# Output of a DFT surrogate for materials that may not exist (not simulated directly)

We ran ML-DFT-r2SCAN on As2BeK2Sn (#156) and found that its electron effective mass m* is 0.41 mₑ.

When Ca6MgN12Pa4Zn (#12) is calculated with ML-DFT-r2SCAN, the electron effective mass m* is 1.20 mₑ.

When AlBaF7Ni (#15) is calculated with ML-r2SCAN+U, the electron effective mass m* is 32 mₑ.

When ClFrLi2Te (#63) is calculated with ML-r2SCAN+rVV10, the electron effective mass m* is 0.36 mₑ.

When K2Na2HoTlF10 (R3) is calculated with ML-DFT-r2SCAN, the electron effective mass m* is 1.17 mₑ.

When K2Re2Te6Th (#12) is calculated with ML-DFT-r2SCAN, the electron effective mass m* is 1.23 mₑ.

We ran ML-r2SCAN+rVV10 on CS2Sr (#31) and found that its electron effective mass m* is 1.03 mₑ.

When AuKO8Se2 (#12) is calculated with ML-DFT-r2SCAN, the electron effective mass m* is 2.41 mₑ.

We ran ML-r2SCAN+U on AgBeN2O8 (#147) and found that its electron effective mass m* is 5.5 mₑ.

We ran ML-r2SCAN+rVV10 on Au2(Se6)(AsF6)2 (P23) and found that its electron effective mass m* is 3.0 mₑ.

We ran ML-DFT-r2SCAN on MgO6Sr2Te (#194) and found that its electron effective mass m* is 0.44 mₑ.

We ran ML-DFT-r2SCAN on strontium hexafluorosilicate (#148) and found that its electron effective mass m* is 0.58 mₑ.

We ran ML-r2SCAN+U on strontium aluminum tantalate (#225) and found that its electron effective mass m* is 1.02 mₑ.

When C12H4F4S4 (#14) is calculated with ML-r2SCAN+rVV10, the electron effective mass m* is 3.3 mₑ.

When CsF3Rb2 (#87) is calculated with ML-DFT-r2SCAN, the electron effective mass m* is 0.46 mₑ.

We ran ML-DFT-r2SCAN on CaFSbSr (#85) and found that its electron effective mass m* is 0.51 mₑ.

We ran ML-r2SCAN+rVV10 on BaMnTe6 (P21/c) and found that its electron effective mass m* is 0.82 mₑ.

When BaF8HgMg2 (#47) is calculated with ML-DFT-r2SCAN, the electron effective mass m* is 0.74 mₑ.

We ran ML-DFT-r2SCAN on Sc3NiGaS7 (P63) and found that its electron effective mass m* is 4.8 mₑ.

We ran ML-r2SCAN+rVV10 on Ba2Bi2O2S3 (P1) and found that its electron effective mass m* is 0.56 mₑ.

We ran ML-DFT-r2SCAN on GaScGeS3 (Cmcm) and found that its electron effective mass m* is 0.59 mₑ.

We ran ML-r2SCAN+rVV10 on AsP3Ra6 (#4) and found that its electron effective mass m* is 0.246 mₑ.

When C22H30FeO4 (#2) is calculated with ML-r2SCAN+rVV10, the electron effective mass m* is 14.1 mₑ.

We ran ML-r2SCAN+U on Al2O8TeZr (#65) and found that its electron effective mass m* is 0.59 mₑ.

We ran ML-HSE06 with spin-orbit coupling where it matters, over all directions on Li2Se4SnZn (#82) and found that its electron effective mass m* is 0.32 mₑ.

We ran ML-DFT-r2SCAN on As2Te3O11 (P-1) and found that its electron effective mass m* is 1.32 mₑ.

When Pb2MnInO5 (P21) is calculated with ML-r2SCAN+U, the electron effective mass m* is 1.43 mₑ.

We ran ML-DFT-r2SCAN on SmSeF (P4/nmm) and found that its electron effective mass m* is 0.37 mₑ.

We ran ML-DFT-r2SCAN on O15Sr5Ta4 (#164) and found that its electron effective mass m* is 1.23 mₑ.

When In2P4Sr3 (#15) is calculated with ML-DFT-r2SCAN, the electron effective mass m* is 0.52 mₑ.

We ran ML-DFT-r2SCAN on Ca2SrV2O8 (R-3m) and found that its electron effective mass m* is 2.77 mₑ.

We ran ML-DFT-r2SCAN on calcium ferrite-type strontium indate and found that its electron effective mass m* is 0.28 mₑ.